BiGa3Se4 [Pmn21] | ML-r2SCAN meta-GGA | elastic stiffness C66: 14.5 GPa
AlCuTeSe [I2_12_12_1] | ML-r2SCAN meta-GGA | elastic stiffness C66: 40.1 GPa
Sn2Al4Ba3Se11 [C2/c] | ML-r2SCAN+rVV10 | elastic stiffness C66: 15.9 GPa
GeS [P42/mnm] | ML-r2SCAN meta-GGA | elastic stiffness C66: 50.6 GPa
Li2BaTe2S6 [P-1] | ML-r2SCAN+rVV10 | elastic stiffness C66: 13.1 GPa
Bi2LaO4Cl [P4/mmm] | ML-r2SCAN+rVV10 | elastic stiffness C66: 81.0 GPa
Pd8Nb [I4/mmm] | ML-r2SCAN meta-GGA | elastic stiffness C66: 35.9 GPa
La2Ba3Si4 [C2/m] | ML-r2SCAN meta-GGA | elastic stiffness C66: 27.1 GPa